Surrogate-model predictions for materials that may not exist:

non-crystalline Ti$_{0.46}$Ge$_{0.3}$La$_{0.24}$O$_{1.88}$ by ML-r²SCAN (remark: a learned potential made the glass) => E$_{form}$ -2.90 eV/atom
H19C20N6O2 in P-1 by ML-r2SCAN+rVV10 => predicted E$_{gap}$ 1.67 eV
orthorhombic LiCaSb in Pnma, (210)-oriented surface by ML-r2SCAN+rVV10 => ionization potential (IP) 4.33 eV
VSe$_{2}$/1L PbI$_{2}$ by ML-r2SCAN+rVV10 => W$_{ad}$ (unrelaxed) 0.20 J/m^2